# Output of a DFT surrogate for possibly hypothetical materials

[ML-r²SCAN] Mo2Pd9Zn (P4/mmm): ω_p,min = 1.85 eV
[ML-r²SCAN] Rh2Ta2NbC5 (R3m): ω_p,min = 2.46 eV
[ML-r²SCAN] Ni9GaIn2 (P4/mmm): ω_p,min = 3.65 eV
[ML-r²SCAN] Sr6In3Fe18Si12Ge11 (P-4m2): ω_p,min = 0.97 eV